Output of a DFT surrogate (not first-principles results).

We ran ML-r2SCAN+rVV10 on 2L-TiSe2 (remark: this method failed a lab check) and found that its energy per unit area required to separate the layers is 0.329 J/m2. We ran ML-r2SCAN meta-GGA on YSe on 4H-SiC(000-1) and found that its interface energy is 1.45 J/m2. We ran ML-r2SCAN meta-GGA on a (10-11) slab of LiNdSi (P-6m2) and found that its WF is 2.92 eV. We ran ML-HSE06 + SOC on GaAs/Zn0.1875Cd0.8125Se on GaAs(110) (remark: this method failed a lab check) and found that its ΔE_c (Zn0.1875Cd0.8125Se relative to GaAs) is -0.44 eV. When La3Gd3Mg5Zr2Ta2 (R3m) is calculated with ML-DFT (PBEsol), the bulk resistivity at room temperature is 126 uOhm cm. When a film of PtSe2 (0001) on RbI (100) is calculated with ML-r2SCAN+rVV10 with HSE06 band edges (remark: this method failed a lab check), the n-type SBH is 3.30 eV. We ran an ML model of a learned potential on glassy Si0.72Ta0.28O2.14 and found that its mass per unit volume is 3.54 g/cm^3. When Cu12GeO3 (P4/mmm) is calculated with ML-r2SCAN meta-GGA, the E_f is -0.23 eV/atom.